ML estimates.

| Formula | Space group | System | Method | Remark | Result |
|---|---|---|---|---|---|
| amorphous Si36Sn4Te60 | - | - | ML-r2SCAN+rVV10 | a learned potential made the glass | elastic modulus 20.1 GPa |
| a-(ZrO2)0.655(La2O3)0.13(HfO2)0.215 | - | - | ML-r2SCAN+rVV10 | a learned potential made the glass | formation energy E_f -3.72 eV atom⁻¹ |
| Cs2AgBiCl6 | Fm-3m | - | ML-DFT-r2SCAN | - | high-frequency dielectric constant ε∞ (r2SCAN) 3.83 |
| Ti3C2 | #194 | - | ML-DFT-r2SCAN | - | free-carrier plasma frequency 2.67 eV |
| a-Ga78Ge9Te13 | - | - | ML-r2SCAN+rVV10 | a learned potential made the glass | elastic modulus 67 GPa |
| SrCoOsO6 | #149 | (0001) slab, from the bulk band edges | ML-r2SCAN+U | - | valence band maximum below the vacuum level 3.51 eV |
| NiMoF6 | #148 | - | ML-r2SCAN+U | - | K0 27.5 GPa |
| LaZn4/H-terminated diamond(110) metal-semiconductor junction | - | - | ML-r2SCAN with HSE06 band edges | this method failed a lab check | n-type SBH 4.51 eV |
| Ta7Fe9Sb8 | F-43m | - | ML-optB86b-vdW | - | E_f -0.24 eV atom⁻¹ |
| Nd3Ga5GeO14 | #150 | (10-10) slab | ML-DFT-r2SCAN | 4f levels left out | valence band maximum below the vacuum level 6.48 eV |
| Fe81Zr7Co6B6 metallic glass | - | - | ML-DFT-r2SCAN | a learned potential made the glass | formation energy E_f 0.07 eV atom⁻¹ |
| B5Pb3 | #59 | (101) slab | ML-DFT-r2SCAN | - | surface energy 0.39 J m-2 |
| Fm-3m HfN(100) on I-42d CuInS2(110) | - | - | ML-r2SCAN+rVV10 | this method failed a lab check | work of separation 1.72 J m-2 |
| Cu29Fe3Ge4 | #12 | (110) slab | ML-RPBE | - | RPBE Ead(OH) -0.15 eV |
| Zr9N7 | P21/m | - | ML-DFT-r2SCAN | - | estimated band-gap energy 0.00 eV |
| Ni3PdH | #221 | - | ML-DFT-r2SCAN | - | E_f 0.05 eV atom⁻¹ |